Machine-learning estimates, not calculations

Within ML-predicted r2SCAN+rVV10, a CoGe2(201)/ZrSiSe(001) junction is found to have a work of separation of 0.47 J/m². Within ML-predicted r2SCAN+rVV10, a Zr9S2(001)/MnGa(001) junction is found to have a work of separation of 3.4 J/m². Within ML-predicted r2SCAN+rVV10, a Mg(0001)/Pb(111) junction is found to have a work of separation of 1.12 J/m². Within ML-predicted r2SCAN+rVV10, a Dy(10-10)/TaB2(10-12) junction is found to have a work of separation of 3.87 J/m².